Compound & Space group & Case & Method & Remark & Result \\
\hline
Ni$_3$C(01$\bar{1}$2) on top of MgGeN$_2$(010) & - & - & ML-r2SCAN+rVV10 with HSE06 band edges & this method failed a lab check & φ$_{Bn}$ 1.90 eV \\
LiNiGe & P4/nmm, No. 129 & (001) slab & ML-RPBE & - & RPBE-calculated adsorption energy E$_{ads}$ for CO -0.25 eV \\
Ba4Y2O7 & P21/c & (100) surface & ML-r²SCAN & - & surface energy per unit area 0.62 J m-2 \\
LuSi/GaAs(100) interface & - & - & ML-r²SCAN & - & interface energy -0.28 J m-2 \\
amorphous Sn47Zn27In26 oxide & - & - & ML-r²SCAN & a learned potential made the glass & static dielectric constant 15.1 \\
non-crystalline Al$_{0.37}$Ge$_{0.31}$P$_{0.28}$Ga$_{0.04}$O$_x$ & - & - & ML-r2SCAN+rVV10 & a learned potential made the glass & ΔE$_f$ -2.44 eV per atom \\
film of LiF(100) on CaMoO$_4$(001), coincidence cell 3 & - & - & ML-r2SCAN+rVV10 with HSE06 band edges & - & VBO (LiF relative to CaMoO$_4$) -1.39 eV \\
monolayer Bi$_2$Te$_3$/Pd(111) & - & - & ML-r2SCAN+rVV10 with HSE06 band edges & this method failed a lab check & φ$_{Bn}$ -0.41 eV \\
Ga$_2$AlN$_3$ & Imm2, No. 44 & point defect Si$_{Al}$ & ML-r2SCAN with HSE06 band edges & further charges may be stable & (0/-1) charge transition level above the VBM 4.01 eV \\
Sr$_2$ZnGaPO$_3$ & P4/nmm, No. 129 & - & ML-HSE06+D3 & - & estimated band gap 1.57 eV \\
ordered Al$_{0.75}$Ga$_{0.25}$ & P6$_3$/mmc, No. 194 & (11$\bar{2}$0) slab & ML-r²SCAN & - & surface energy per unit area 0.81 J m-2 \\
Ga$_2$AlSb$_3$ & I$\bar{4}$m2, No. 119 & point defect Va$_{Sb}$, optimal growth conditions for forming the defect & ML-r2SCAN+rVV10 with HSE06 band edges & further charges may be stable & ΔH$_f$ (E$_F$ = E$_{VBM}$ + E$_g$/2) 2.68 eV \\
Ba3LaS4 & R-3m & neutral S vacancy, S-rich & ML-r²SCAN & - & formation energy E$_f$ 5.28 eV \\
defect chalcopyrite MnGa$_2$Se$_4$ & - & - & ML-HSEsol & - & ε(0) 9.0 \\
film of NdN(100) on Nb$_2$Se$_9$(001) & - & - & ML-r2SCAN+rVV10 with HSE06 band edges & 4f levels left out & VBO (NdN relative to Nb$_2$Se$_9$) 0.38 eV \\
Ir(001) bonded to Pd$_2$Si(11$\bar{2}$1) & - & - & ML-r2SCAN+rVV10 & this method failed a lab check & work of interfacial separation per unit area 4.36 J m-2 \\